Estimates, from a fitted model

ML-estimated energy gap [electron-volts]:
CoAl2S4: 1.95
Hg3Ba2I6S2Sb: 2.25
Al2BP3O12 [P63/m]: 8.34
KH2Ta3Se9: 1.01
ZnH2Br4: 5.71
Si0.96Ge0.04P2: 1.75
FeMg2BrO3: 2.30
CaSnO0.02N1.98: 2.36